Properties predicted by machine learning for materials that may not exist (not simulated directly).

[ML-r2SCAN] trigonal Ti3Ga3Cu6Te17Cl11 (P-3m1): bulk elastic modulus = 18.7 GPa
[ML-r²SCAN+rVV10] melt-quenched amorphous 88.9HfO2–11.1Y2O3 (mol%) (remark: a learned potential made the glass): Young's modulus (Y) = 143 GPa
[ML-r2SCAN] calcium bromapatite (Ca5(PO4)3Br): low-frequency dielectric constant = 10.8
[ML-HSE06] triclinic CrNb8Mo3O32 (P1): predicted band-gap energy = 2.90 eV
[ML-r2SCAN] Ti (P63/mmc), dilute Mg solute: impurity solution energy relative to its pure element = 0.65 eV
[ML-r²SCAN+rVV10] Cs2NaMg2H7 (I4/mmm): effective mass of electrons = 0.54 m_e
[ML-r2SCAN] tetragonal La2CuAu3Al4 (P-4m2), (112) slab: vacuum work function = 3.78 eV
[ML-r2SCAN] Ta3Be on amorphous SiO2 (remark: a learned potential made the glass; this method failed a lab check): eWF = 4.04 eV